Estimates for ideal, clean interfaces

orthorhombic NdGaO<sub>3</sub> (100) covered by cubic CoGa (110)
functional: ML-predicted r2SCAN+rVV10
remark: this method failed a lab check: work of separation
ideal work of separation (W<sub>sep</sub>): 1.38 J/m2

rhombohedral Ge<sub>4</sub>As<sub>2</sub>Te<sub>7</sub> (0001) covered by tetragonal PtS (100)
functional: ML-predicted r2SCAN+rVV10
ideal work of separation (W<sub>sep</sub>): 1.11 J/m2

tetragonal Ti<sub>3</sub>Ge (110) covered by tetragonal MnIr (110)
functional: ML-predicted r2SCAN+rVV10
ideal work of separation (W<sub>sep</sub>): 3.96 J/m2

orthorhombic Ir<sub>2</sub>Si (010) covered by D03 LaMg<sub>3</sub> (100)
functional: ML-predicted r2SCAN+rVV10
ideal work of separation (W<sub>sep</sub>): 3.18 J/m2

hexagonal Pt<sub>2</sub>Si<sub>3</sub> (0001) covered by cubic CoGa (111)
functional: ML-predicted r2SCAN+rVV10
ideal work of separation (W<sub>sep</sub>): 4.6 J/m2

Pm-3m ZrIr3(100) on Cmcm BaPd(111)
functional: ML-predicted r2SCAN+rVV10
ideal work of separation (W<sub>sep</sub>): 2.85 J/m2

cubic AcH<sub>2</sub> (110) covered by orthorhombic HfSi<sub>2</sub> (021)
functional: ML-predicted r2SCAN+rVV10
ideal work of separation (W<sub>sep</sub>): 1.37 J/m2

tetragonal AgGaSe<sub>2</sub> (101) covered by cubic CuI (110)
functional: ML-predicted r2SCAN+rVV10
ideal work of separation (W<sub>sep</sub>): 0.22 J/m2

orthorhombic Pd<sub>7</sub>Se<sub>4</sub> (010) covered by fcc Ni (100)
functional: ML-predicted r2SCAN+rVV10
ideal work of separation (W<sub>sep</sub>): 2.9 J/m2

cubic BaS (100) covered by fcc Pd (111)
functional: ML-predicted r2SCAN+rVV10
remark: this method failed a lab check: work of separation
ideal work of separation (W<sub>sep</sub>): 1.39 J/m2

P63/mcm Sc5Si3(0001) on P-6m2 TaN(11-20)
functional: ML-predicted r2SCAN+rVV10
ideal work of separation (W<sub>sep</sub>): 3.15 J/m2

rhombohedral RbDyO<sub>2</sub> (0001) covered by cubic ScN (100)
functional: ML-predicted r2SCAN+rVV10
ideal work of separation (W<sub>sep</sub>): 0.27 J/m2

P21/c MoO2(010) on P-62m Pd2Si(0001)
functional: ML-predicted r2SCAN+rVV10
ideal work of separation (W<sub>sep</sub>): 1.46 J/m2

PbFCl-type NdOCl (001) covered by CsCl-type YbIn (100)
functional: ML-predicted r2SCAN+rVV10
remark: this method failed a lab check: work of separation
ideal work of separation (W<sub>sep</sub>): 0.66 J/m2

cubic BAs (111)B covered by cubic V<sub>3</sub>Sb (111)
functional: ML-predicted r2SCAN+rVV10
remark: this method failed a lab check: work of separation
ideal work of separation (W<sub>sep</sub>): 3.64 J/m2

P4mm BaTiO3(110) on Fm-3m NaCl(100)
functional: ML-predicted r2SCAN+rVV10
ideal work of separation (W<sub>sep</sub>): 0.51 J/m2